Machine-learning estimates, not calculations

1. 4H-SiC (P63mc), Cl_Si-Si_C pair: ML-predicted hybrid DFT (HSE06) (remark: shallow levels aren't counted) (0/-1) level relative to the valence band maximum 2.52 eV